compound	theory	unrelaxed work of separation [J/m²]
1T-TaSe2/single-layer Bi2Te3 contact	ML-r2SCAN+rVV10	0.27